Surrogate-model predictions

Chevrel-phase Mo3Te4(10-11)/cubic Nb3Pt(100) stack
functional: ML-predicted r2SCAN+rVV10
work of separation: 2.55 J/m²

orthorhombic perovskite GdGaO3(001)/cubic GaP(110) stack
functional: ML-predicted r2SCAN+rVV10
work of separation: 1.54 J/m²

hexagonal GaS(0001)/trigonal SrMg2Sb2(0001) stack
functional: ML-predicted r2SCAN+rVV10
work of separation: 0.3 J/m²

I4/mmm TaNi2(001) on P63/mmc MoS2(0001)
functional: ML-predicted r2SCAN+rVV10
remark: this method failed a lab check: work of separation
work of separation: 1.6 J/m²

B2 TmTl(110)/CaF2-type NiSi2(110) stack
functional: ML-predicted r2SCAN+rVV10
work of separation: 2.59 J/m²

fluorite-type CeO2(110) with a La(111) overlayer
functional: ML-predicted r2SCAN+rVV10
remark: this method failed a lab check: a work of adhesion's change between two substrates
work of separation: 2.62 J/m²

P63/mmc Ti3Al(0001) on I41/amd Sn(101)
functional: ML-predicted r2SCAN+rVV10
work of separation: 2.76 J/m²

R-3m PtTe(0001) on P2/c YTaO4(010)
functional: ML-predicted r2SCAN+rVV10
remark: this method failed a lab check: work of separation
work of separation: 0.41 J/m²

tetragonal Pt2Si(112)/tetragonal CdGeAs2(100) stack
functional: ML-predicted r2SCAN+rVV10
remark: this method failed a lab check: work of separation
work of separation: 1.63 J/m²

α-ZnAl2S4(100)/orthorhombic CaBr2(100) stack
functional: ML-predicted r2SCAN+rVV10
work of separation: 0.73 J/m²

rhombohedral MoB2(10-14)/orthorhombic HfTe5(010) stack
functional: ML-predicted r2SCAN+rVV10
work of separation: 0.9 J/m²

tetragonal BaTiO3(110)/orthorhombic AlInN2(110) [wurtzite (10-10)] stack
functional: ML-predicted r2SCAN+rVV10
work of separation: 2.02 J/m²

orthorhombic TaNi3(010)/high-temperature BaGeO3(001) stack
functional: ML-predicted r2SCAN+rVV10
remark: this method failed a lab check: work of separation
work of separation: 1.6 J/m²

t-ZrO2(001)/tetragonal PrSF(001) stack
functional: ML-predicted r2SCAN+rVV10
work of separation: 0.82 J/m²

P63/mmc La(0001) on P213 PtAl(100)
functional: ML-predicted r2SCAN+rVV10
work of separation: 2.86 J/m²

Im-3m Nb(110) on I-42d ZnGeAs2(101)
functional: ML-predicted r2SCAN+rVV10
remark: this method failed a lab check: work of separation
work of separation: 2.64 J/m²